Predictions of a model fitted to DFT for possibly hypothetical materials (not simulated directly).

- Mg2AgGe (I-4c2), (001) surface: ML-r²SCAN work function 4.04 eV
- AlPt2B2 (Immm), (013) surface: ML-r²SCAN work function 4.86 eV